Estimated by a model fitted to DFT

1. zirconium disilicide (001)/TiTc (110) interface: surrogate r2SCAN+rVV10 work of separation (WoS) 4.05 J/m^2
2. magnesium stannide (110)/cadmium tin phosphide (110) interface: surrogate r2SCAN+rVV10 work of separation (WoS) 1.15 J/m^2
3. LiZn (100)/Hf3Te2 (001) interface: surrogate r2SCAN+rVV10 work of separation (WoS) 0.65 J/m^2
4. osmium (0001)/hafnium oxide (100) (polar orthorhombic hafnia structure): surrogate r2SCAN+rVV10 (remark: this method failed a lab check: a work of adhesion's change between two substrates) interfacial cleavage energy 1.74 J/m^2
5. BaAg5 (11-21)/NdZn (100) interface: surrogate r2SCAN+rVV10 work of separation (WoS) 1.98 J/m^2
6. Cu2CdSiTe4 (103)/silver chloride (100) interface: surrogate r2SCAN+rVV10 work of separation (WoS) 0.48 J/m^2
7. titanium hydride (101)/ScPd3 (100) interface: surrogate r2SCAN+rVV10 work of separation (WoS) 3.01 J/m^2
8. Cr(110) on YAlO3(100) (orthorhombic perovskite structure): surrogate r2SCAN+rVV10 (remark: this method failed a lab check: a work of adhesion's change between two substrates) interfacial cleavage energy 2.11 J/m^2
9. NaScO2 (10-14)/silver gallium sulfide (110) interface: surrogate r2SCAN+rVV10 work of separation (WoS) 0.37 J/m^2
10. niobium triselenide (10-1)/germanium (111) interface: surrogate r2SCAN+rVV10 (remark: this method failed a lab check: work of separation) work of separation (WoS) 0.58 J/m^2
11. P4/mbm Ta3B2(100) on P4/nmm LaCuOS(001): surrogate r2SCAN+rVV10 (remark: this method failed a lab check: work of separation) work of separation (WoS) 3.4 J/m^2
12. pentatitanium trisilicide (10-11)/Ti3Se4 (11-20) interface: surrogate r2SCAN+rVV10 work of separation (WoS) 2.05 J/m^2